Surrogate-model predictions

orthorhombic Cr3C2 (001) on tetragonal VNi3 (101) by ML-predicted r²SCAN+rVV10 => work of separation per unit area 5.13 J/m^2
fcc Au (110) on fcc Ni (111) by ML-predicted r²SCAN+rVV10 => work of separation per unit area 2.83 J/m^2
orthorhombic V6Si5 (110) on CsCl-type LiTl (111) by ML-predicted r²SCAN+rVV10 => work of separation per unit area 1.82 J/m^2
Pm-3m SrMnO3(100) on P-43m Cu3VSe4(100) by ML-predicted r²SCAN+rVV10 => work of separation per unit area 1.22 J/m^2